Estimated by a model fitted to DFT

- cubic LaCd(110) on top of orthorhombic LaGaO3(110): ML-predicted r2SCAN+rVV10 (remark: this method failed a lab check: work of separation) work of separation 2.07 J/m²
- Ni(001)/NbC(110) (rock salt structure): ML-predicted r2SCAN+rVV10 (remark: this method has passed no lab check, and failed one on pairs that react) work of separation 4.49 J/m²
- cubic TiN(100) on top of marcasite-type OsSb2(101): ML-predicted r2SCAN+rVV10 (remark: this method failed a lab check: work of separation) work of separation 1.41 J/m²
- tetragonal MoSi2(001) on top of tetragonal HgCdTe2(100) [zincblende (110)]: ML-predicted r2SCAN+rVV10 (remark: this method failed a lab check: work of separation) work of separation 0.93 J/m²